ML estimates for possibly hypothetical materials.

When glassy S₇₇Ga₁₂Si₁₁ is calculated with ML-r²SCAN+D3 (remark: a learned potential made the glass), the formation energy is -0.33 eV/atom.
We ran ML-r²SCAN on glassy Al₂O₃–Ta₂O₅–SiO₂ (33.3 mol% Al₂O₃, 25.4 mol% Ta₂O₅, 41.3 mol% SiO₂) (remark: a learned potential made the glass) and found that its formation energy is -2.99 eV/atom.